Q: What does ML-r2SCAN+U and HSE06 give for LuGaC4 in I4122?
A: The wavenumber of the highest-lying longitudinal polar phonon is 1761 cm^-1.